Surrogate-model predictions

- InGaZnO4 (P2/m), complex of Fe substituting for Ga and Hf substituting for Zn, an ordered alloy: ML-HSE06 (remark: shallow levels aren't counted) E(+2/+1) − E_VBM 1.95 eV